Sc4In2O9 in P-3c1, substitutional Zr impurity at the Sc site (ZrSc); ML-HSE06 hybrid DFT (remark: further charges may be stable); (+/0) charge transition level above the VBM: 5.10 eV
CsHoZnTe3 in Cmcm, substitutional Sc impurity at the Zn site (ScZn); ML-r²SCAN+rVV10 with HSE06 band edges (remark: further charges may be stable; 4f levels left out); (0/-) charge transition level above the VBM: 2.00 eV